Surrogate-model predictions

According to ML-HSE06, Si-site Ni paired with C-site Be in 4H-SiC [P63mc] (remark: shallow levels aren't counted) has a (−/2−) thermodynamic transition level above the valence band edge of 1.77 eV.